Surrogate-model predictions

With surrogate DFT-HSE06, we obtain for the (Li_{Ga} + Y_{Ga}) complex in β-gallium(III) oxide an association energy (energy released on pairing) for (Li_{Ga}-Y_{Ga})⁰ formed from Li_{Ga}⁰ + Y_{Ga}⁰ of 0.57 eV. With ML-DFT-HSE06, we obtain for S on O's site next to interstitial Be in monoclinic HfO2 (space group P21/c) (remark: shallow levels aren't counted) a (4+/6+) charge transition level above the VBM of 1.09 eV.